BaSnF6 (01-12) on top of La2Si2O7 (001) by ML-r2SCAN+rVV10 with HSE06 band edges → barrier height for holes going from BaSnF6 to La2Si2O7 -3.0 eV
rhombohedral InSe (0001) on top of Na2PtO2 (011) by ML-r2SCAN+rVV10 with HSE06 band edges → barrier height for holes going from InSe to Na2PtO2 -0.7 eV
MgO (100) on top of Sr3P2O8 (0001) by ML-r2SCAN+rVV10 with HSE06 band edges → barrier height for holes going from MgO to Sr3P2O8 0.7 eV
Ca5P3O12F (10-11) on top of MgAl2O4 (111) by ML-r2SCAN+rVV10 with HSE06 band edges → barrier height for holes going from Ca5P3O12F to MgAl2O4 -0.8 eV
Pm-3m BaZrO3(110) on Cmcm CaZr2O5(001), fit 3 by ML-r2SCAN+rVV10 with HSE06 band edges → barrier height for holes going from BaZrO3 to CaZr2O5 0.3 eV
BiInO3 (110) on top of CsAuCl3 (112) by ML-r2SCAN+rVV10 with HSE06 band edges → barrier height for holes going from BiInO3 to CsAuCl3 -0.2 eV
SnF4 (001) on top of KCl (100) by ML-r2SCAN+rVV10 with HSE06 band edges → barrier height for holes going from SnF4 to KCl -4.6 eV
BaCu2S2 (100) on top of NaBr (100) by ML-r2SCAN+rVV10 with HSE06 band edges → barrier height for holes going from BaCu2S2 to NaBr 2.7 eV
Fm-3m MgO(100) on I-42d ZnCN2(100) by ML-r2SCAN+rVV10 with HSE06 band edges → barrier height for holes going from MgO to ZnCN2 -0.3 eV
PbF2 (110) on top of CrCuOSe (100) (P4/nmm) by ML-r2SCAN+rVV10 with HSE06 band edges → barrier height for holes going from PbF2 to CrCuOSe -3.1 eV
orthorhombic SrZrO3 (001) on top of BeSe (110) by ML-r2SCAN+rVV10 with HSE06 band edges → barrier height for holes going from SrZrO3 to BeSe -2.8 eV
I222 Ag2BaSnSe4(001) on P-3m1 CaZn2P2(0001) by ML-r2SCAN+rVV10 with HSE06 band edges → barrier height for holes going from Ag2BaSnSe4 to CaZn2P2 0.0 eV
CaPtO3 (011) on top of CaCN2 (01-12) by ML-r2SCAN+rVV10 with HSE06 band edges → barrier height for holes going from CaPtO3 to CaCN2 -0.3 eV
Zr3N4 (100) on top of TlF (001) by ML-r2SCAN+rVV10 with HSE06 band edges → barrier height for holes going from Zr3N4 to TlF 1.4 eV
I4/mmm OsAl2(001) on Fd-3m Si(110), fit 3 by ML-r2SCAN+rVV10 with HSE06 band edges → barrier height for holes going from OsAl2 to Si -0.4 eV
Fm-3m LiBr(110) on P63/m Si3N4(10-10) by ML-r2SCAN+rVV10 with HSE06 band edges → barrier height for holes going from LiBr to Si3N4 -0.4 eV
orthorhombic BiVO4 (010) on top of MgB4 (101), lattice match 2 by ML-r2SCAN+rVV10 with HSE06 band edges → barrier height for holes going from BiVO4 to MgB4 -3.4 eV
LiBr (110) on top of Rb2CaH4 (001) by ML-r2SCAN+rVV10 with HSE06 band edges → barrier height for holes going from LiBr to Rb2CaH4 -1.0 eV
IrP3 (100) on top of cubic C (111) by ML-r2SCAN+rVV10 with HSE06 band edges → barrier height for holes going from IrP3 to C 2.0 eV
Ge (100) on top of Cs2HgO2 (110) by ML-r2SCAN+rVV10 with HSE06 band edges → barrier height for holes going from Ge to Cs2HgO2 2.8 eV
NaMgF3 (010) on top of Sr4P2O (001) by ML-r2SCAN+rVV10 with HSE06 band edges → barrier height for holes going from NaMgF3 to Sr4P2O -6.1 eV
MgO (100) on top of tetragonal PbTiO3 (100) by ML-r2SCAN+rVV10 with HSE06 band edges → barrier height for holes going from MgO to PbTiO3 -0.9 eV
monoclinic Al2O3 (100) on top of orthorhombic BaTiO3 (100), lattice match 2 by ML-r2SCAN+rVV10 with HSE06 band edges → barrier height for holes going from Al2O3 to BaTiO3 0.2 eV
InGaP2 (112) [zincblende (110)] on top of InF3 (0001), lattice match 2 by ML-r2SCAN+rVV10 with HSE06 band edges → barrier height for holes going from InGaP2 to InF3 4.9 eV
tetragonal HfO2 (100) on top of ZnGeAs2 (110) by ML-r2SCAN+rVV10 with HSE06 band edges → barrier height for holes going from HfO2 to ZnGeAs2 -3.8 eV
hexagonal CdSe (11-20) on top of Ca2Si (011) by ML-r2SCAN+rVV10 with HSE06 band edges → barrier height for holes going from CdSe to Ca2Si -1.7 eV
Ga2Te5 (100) on top of tetragonal BaTiO3 (210) by ML-r2SCAN+rVV10 with HSE06 band edges → barrier height for holes going from Ga2Te5 to BaTiO3 1.2 eV
Pnma BaCO3(001) on P63/mmc BN(0001) by ML-r2SCAN+rVV10 with HSE06 band edges → barrier height for holes going from BaCO3 to BN 1.1 eV
P41212 TeO2(100) on R-3m Al4C3(0001) by ML-r2SCAN+rVV10 with HSE06 band edges → barrier height for holes going from TeO2 to Al4C3 -2.0 eV
CsICl2 (11-20) on top of orthorhombic BaTiO3 (010) by ML-r2SCAN+rVV10 with HSE06 band edges → barrier height for holes going from CsICl2 to BaTiO3 0.1 eV
tetragonal HfO2 (101) on top of Y2O3 (110) by ML-r2SCAN+rVV10 with HSE06 band edges → barrier height for holes going from HfO2 to Y2O3 0.1 eV
Pbca HfO2(010) on Immm Sr2PdO3(001) by ML-r2SCAN+rVV10 with HSE06 band edges → barrier height for holes going from HfO2 to Sr2PdO3 -1.6 eV